ML estimates for known or invented materials:

With ML-HSE06, we obtain for Y2MoO3(SeO3)3 (#2) a predicted electronic band gap of 4.20 eV.
With ML-HSE06, we obtain for rubidium sodium cadmium bromide (Rb3Na3CdBr8) (#166) a predicted electronic band gap of 4.57 eV.